| Compound | Space group | System | Method | Specific surface energy [J/m^2] |
|---|---|---|---|---|
| potassium aluminum hydride (KAlH4) | #88 | (123) surface | ML-r²SCAN | 0.19 |
| TaVHgC | P-3m1 | (11-20) surface | ML-r²SCAN | 1.96 |
| Y5P4Se | C2/m | (010) surface | ML-r²SCAN | 0.92 |
| Se4F6Te5 | #164 | (01-12) surface | ML-r2SCAN+rVV10 | 0.26 |
| NiAl2SiO6 | #33 | (130) surface | ML-r2SCAN+U | 1.54 |
| copper lead vanadium oxide (Cu3PbV4O12) | #204 | (301) surface | ML-r²SCAN | 0.92 |
| Mg2Al2SiRh3 | #187 | (0001) surface | ML-r²SCAN | 1.24 |
| bismuth copper iridium oxide (BiCuIrO5) | #2 | (011) surface | ML-r²SCAN | 0.82 |